Estimated by a model fitted to DFT

Interstitial titanium diffusion in SnO2 (P42/mnm) (rutile, charge +2) was studied in ML-r2SCAN, where its migration barrier equals 1.12 eV.
Interstitial chromium diffusion in Si (Fd-3m) (diamond-cubic, charge +1) was studied in estimated r2SCAN, where its rate-limiting migration barrier equals 0.75 eV.
Interstitially diffusing Bi in the +3 charge state in In2O3 (bixbyite) was studied in ML-r2SCAN, where its long-range migration barrier equals 1.62 eV.
Within ML-predicted r2SCAN, vacancy-assisted Cl on As sites (with V_As) in the +3 charge state in AlAs (F-43m) (zinc-blende) is found to have a kinetic barrier to long-range diffusion of 2.43 eV.
Within estimated HSE06, vacancy-mediated vanadium diffusion on the Si sublattice in silicon carbide (P63mc, No. 186) (4H, q=0) is found to have a migration barrier of 5.37 eV.
The -2 state of Cu_Cd + V_Cd complex in CdTe (F-43m) (zinc-blende) was studied in ML-predicted r2SCAN, where its migration barrier equals 1.21 eV.